## GaAu2Cu6 (C2/m), neutral Cu vacancy, Cu-rich limit
ML-r2SCAN meta-GGA results
defect formation energy: 0.53 eV

## amorphous N75Si13Ta12 oxide
ML-r²SCAN with HSE06's shift results
remark: a learned potential made the glass; this method failed a lab check
predicted Tauc gap: 4.37 eV

## SiBrCl2 (C2/m)
ML-r2SCAN meta-GGA results
clamped-ion permittivity ε_∞ computed with the r2SCAN functional: 2.66

## MnCrLa (Pm)
ML-r2SCAN meta-GGA results
plasma frequency: 1.76 eV